Estimates for ideal, clean interfaces

crystal, method, remark, work of separation [J m⁻²]
trigonal SrZn2P2 (10-11) covered by tetragonal dinickel boride (101), ML-estimated r²SCAN+rVV10, this method failed a lab check: work of separation, 2.19
hexagonal Ta2AlC (0001) covered by tetragonal FeNi (001), ML-estimated r²SCAN+rVV10, -, 4.89
P6/mmm YCu5(10-10) on Ibam Ti6Ge5(010), ML-estimated r²SCAN+rVV10, -, 2.68
rhombohedral thallium antimony telluride (0001) covered by silicon carbide (110) [F-43m], ML-estimated r²SCAN+rVV10, -, 0.75
rhombohedral calcium carbonate (0001) covered by cubic YPd3 (111), ML-estimated r²SCAN+rVV10, this method failed a lab check: work of separation, 0.82
PbFCl-type NdSF (001) covered by bcc potassium (111), ML-estimated r²SCAN+rVV10, this method failed a lab check: work of separation, 0.71
Heusler Co2MnGe (111) covered by MAX-phase Ti2AlN (0001), ML-estimated r²SCAN+rVV10, -, 5.25
half-Heusler lithium zinc phosphide (110) covered by trigonal zirconium ditelluride (0001), ML-estimated r²SCAN+rVV10, this method failed a lab check: work of separation, 0.36
rhombohedral copper indium oxide (11-20) covered by tetragonal titanium hydride (101), ML-estimated r²SCAN+rVV10, this method failed a lab check: work of separation, 1.81
tetragonal InGaSb2 (100) [zincblende (110)] covered by cubic iridium (100), ML-estimated r²SCAN+rVV10, this method failed a lab check: work of separation, 3.28
aluminum fluoride (11−20)–cobalt aluminide (110) interface, ML-estimated r²SCAN+rVV10, this method failed a lab check: a work of adhesion's change between two substrates, 0.46
cubic sodium sulfide (110) covered by half-Heusler ThNiSn (100), ML-estimated r²SCAN+rVV10, -, 0.82
Pm-3m YbHg(110) on Pm-3m PbTiO3(100), ML-estimated r²SCAN+rVV10, this method failed a lab check: work of separation, 1.97
orthorhombic bismuth metasilicate (110) covered by tetragonal TiGa3 (001), ML-estimated r²SCAN+rVV10, this method failed a lab check: work of separation, 1.88
C2/m Pt3Si(110) on P6/mmm YB2(10-11), ML-estimated r²SCAN+rVV10, -, 3.53
orthorhombic SrCaSi (001) covered by orthorhombic Ru5Si3 (100), ML-estimated r²SCAN+rVV10, this method failed a lab check: work of separation, 2.69
Pnma NiSi(001) on P63/mmc Mo2GaC(0001), ML-estimated r²SCAN+rVV10, -, 4.46
cubic SiC2N4 (110) covered by hexagonal niobium disilicide (10-10), ML-estimated r²SCAN+rVV10, this method failed a lab check: work of separation, 0.87
fcc platinum (100) covered by cubic YZn (110), ML-estimated r²SCAN+rVV10, -, 4.95
cubic TiIr3 (110) covered by cubic LaPb3 (110), ML-estimated r²SCAN+rVV10, -, 3.03
bcc cesium (100) covered by cubic lanthanum monoselenide (100), ML-estimated r²SCAN+rVV10, -, 0.26
Fd-3m LuIr2(110) on Pn-3m SiC2N4(110), ML-estimated r²SCAN+rVV10, this method failed a lab check: work of separation, 1.03
tetragonal zinc diphosphide (001) covered by tetragonal ditantalum boride (001), ML-estimated r²SCAN+rVV10, this method failed a lab check: work of separation, 2.33
F-43m CdS(100) on P-1 Nb2Se9(001), ML-estimated r²SCAN+rVV10, -, 0.28